Surrogate-model predictions

{"compound": "monoclinic HfO2", "space_group": "P21/c", "system": "B on Hf's site next to interstitial Cu", "method": "ML-DFT-HSE06", "remark": "shallow levels aren't counted", "(-2/-3) thermodynamic transition level above the valence band edge [eV]": 5.59}